Surrogate-model predictions

{"formula": "Fm-3m VN(100) on I-4 Zr3Te(110)", "xc": "ML-estimated r2SCAN+rVV10", "interfacial work of separation [J/m2]": 3.21}
{"formula": "Sr2Ru3O10(10-1) (C2/m)/KF(100) (Fm-3m)", "xc": "ML-estimated r2SCAN+rVV10", "remark": "this method failed a lab check: work of separation", "interfacial work of separation [J/m2]": 0.46}